Estimates, from a fitted model

# ML-estimated room-temperature thermal conductivity [W/(m K)]; ML-estimated highest phonon frequency [cm⁻¹]; ML-estimated melting temperature [K]; ML-estimated volume per atom [Å³]; ML-estimated compression modulus [GPa]
Cu3TaS3.91Se0.09: 3.41 416 1386 20 45
NaGa(MoO4)2: 2.46 962 1148 14.3 48
Na4GeBi2S3O16: 1.09 1135 1052 13.0 52
Ir0.2Co0.8Sb3: 7.9 269 1160 23 100
Zr5GaCl2: 5.7 321 1689 20 110
NaNbTe3: 0.73 242 1052 29 29
Ca5GdDy3Si2O15: 2.02 892 2160 13.4 130
Al0.8In0.2F3: 6.6 696 1199 11.6 33
Sr4AlB3O10: 1.81 1379 1646 12.8 90
SbSe6Tl9 (I4/mcm): 0.315 182 741 29 24
Sr0.96Mg0.04CO3: 1.24 1576 1339 12.7 62
Sr2.4Ca0.6Al2As4: 1.34 376 1628 26 50
BaNd2S4: 1.38 311 1954 26 62
MgGeSb2: 6.5 278 771 30 49
CsK3Ca3PbF12: 1.13 448 1177 17.6 43
Mg4ErB3O10 (Cm): 3.42 1350 1665 10.1 140